Estimates for ideal, clean interfaces

compound	functional	remark	work of separation [J/m²]
TiSb₂ (101) deposited on Cu₂CdSnS₄ (001)	ML-r²SCAN+rVV10	this method failed a lab check: work of separation	0.85
TiAl₃ (001) deposited on AlSb (100)	ML-r²SCAN+rVV10	this method failed a lab check: work of separation	2.16
Nb₃S₄ (101̄0) deposited on HfTe₂ (0001)	ML-r²SCAN+rVV10	-	0.94
LuIr₂ (110) deposited on Si₂N₂O (100)	ML-r²SCAN+rVV10	this method failed a lab check: work of separation	3.29
ZrC (100) deposited on BiScO₃ (010)	ML-r²SCAN+rVV10	this method failed a lab check: work of separation	1.82
TiIr₃ (111) deposited on cubic PbTiO₃ (100)	ML-r²SCAN+rVV10	this method failed a lab check: work of separation	1.91
ZrW₂ (100) deposited on MnAs (101̄0)	ML-r²SCAN+rVV10	-	3.19
Ti₂N (210) deposited on NbRu (111)	ML-r²SCAN+rVV10	-	4.35
Pm-3m LuPd(110) on P212121 BaSiO3(001)	ML-r²SCAN+rVV10	this method failed a lab check: work of separation	1.49
In(101) on SrMoO4(001) (scheelite structure)	ML-r²SCAN+rVV10	this method failed a lab check: a work of adhesion's change between two substrates	0.41
Imma BaAg2(121) on P63/mmc C(0001)	ML-r²SCAN+rVV10	-	0.52
interface between Y (0001) and WSi₂ (001) (molybdenum disilicide structure)	ML-r²SCAN+rVV10	this method has passed no lab check, and failed one on pairs that react	3.91
Pb(001) on PtCoO2(11−20) (delafossite structure)	ML-r²SCAN+rVV10	this method has passed no lab check, and failed one on pairs that react	1.65
Pm-3m HfRu(110) on P63/mmc Cd(10-11)	ML-r²SCAN+rVV10	-	2.5
ZrGe₂ (001) deposited on RbF (100)	ML-r²SCAN+rVV10	this method failed a lab check: work of separation	0.8
LaPb₃ (100) deposited on CsHgF₃ (100)	ML-r²SCAN+rVV10	this method failed a lab check: work of separation	2.98
Ir (110) deposited on Co₂MnSi (110)	ML-r²SCAN+rVV10	-	5.38
Pm-3m BaNbO3(111) on I4/m CsAgO(101)	ML-r²SCAN+rVV10	this method failed a lab check: work of separation	0.9
LaOCl (001) deposited on CdF₂ (110)	ML-r²SCAN+rVV10	-	0.66
VH₂ (111) deposited on MgO (100)	ML-r²SCAN+rVV10	this method failed a lab check: work of separation	0.52
Ag₂SO₄ (011) deposited on orthorhombic BaTiO₃ (010)	ML-r²SCAN+rVV10	-	1.32
Pt(001) on Ta2O5(100) (B-type pentoxide structure)	ML-r²SCAN+rVV10	this method failed a lab check: a work of adhesion's change between two substrates	1.18
NdS (100) deposited on Zr₅Ge₃ (101̄0)	ML-r²SCAN+rVV10	-	2.03
Fm-3m K2O(110) on Cmcm Gd3NbO7(100)	ML-r²SCAN+rVV10	-	2.02